Surrogate-model predictions for materials that may not exist (not simulated directly)

We ran ML-r2SCAN with hybrid band edges on the a-Hf0.6Lu0.4O1.8/GaN interface (remark: a learned potential made the glass; this method failed a lab check) and found that its electron barrier is 1.8 eV.

When Mg1 O9 Pt1 Se1 Te1 (R-3) is calculated with ML-DFT (r2SCAN), the shear modulus is 77 GPa.